amorphous Si9Te57Se34 by ML-r2SCAN+rVV10 (remark: a learned potential made the glass) → energy of formation ΔE_f 0.00 eV atom⁻¹
orthorhombic AgFeS2O6 (space group Imm2) by ML-hybrid DFT (HSE06) → predicted bandgap 2.60 eV
glassy La0.4Si0.33Al0.2Ti0.07OxNy (N/(N+O) = 0.4) by an ML model of a learned potential → density 4.62 g/cm³
Pt(111) deposited on Mo-terminated Mo3Si(001) by ML-r2SCAN+rVV10 (remark: this method failed a lab check) → ideal work of separation (W_sep) 4.63 J m⁻²
glassy Si–C–H (68 at.% Si, 9 at.% C and 23 at.% H, 1.908 g/cm3) by ML-r2SCAN+rVV10 (remark: a learned potential made the glass) → E-modulus 72 GPa
MgGa2Se4 (space group C222) by ML-hybrid DFT (HSE06) → predicted bandgap 2.43 eV
monoclinic YFeRbF6 (space group C2/c) by ML-r2SCAN+U → enthalpy of formation -3.45 eV atom⁻¹
glassy Ge0.78Al0.22OxNy (N/(N+O) = 0.3) by ML-hybrid DFT (HSE06) (remark: a learned potential made the glass) → predicted energy gap including band tails 3.65 eV
TlAsO3 (space group P-1), (100) surface, from the bulk band edges by ML-r2SCAN+U → ionization energy 6.13 eV
Fe2SiSe2S2 (space group P-42m), S vacancy, in the growth that favours it most by ML-r2SCAN with HSE06 band edges (remark: further charges may be stable) → energy of defect formation with the Fermi level at the gap centre 2.00 eV
triclinic AgP15 (space group P-1), substitutional selenium impurity at the phosphorus site (SeP) by ML-DD-RSH-CAM (remark: further charges may be stable) → trap level E_t − E_v (−/0) 1.31 eV
AlxGa1−xAs (x = 0.1875)/ZnxCd1−xS (x = 0.375) interface, pseudomorphic on GaAs(110) by ML-HSE06 + spin-orbit coupling (remark: this method failed a lab check) → ΔE_c (Zn0.375Cd0.625S relative to Al0.1875Ga0.8125As) -0.52 eV